{"compound": "B5Li2MgSi4Zr4", "space_group": "I4/mmm, No. 139", "method": "ML-DFT-r2SCAN", "intraband plasma frequency [eV]": 3.11}
{"compound": "ScRh3/GaN(000-1) Schottky contact", "method": "ML-r2SCAN with HSE06 band edges", "remark": "this method failed a lab check", "n-SBH [eV]": 0.17}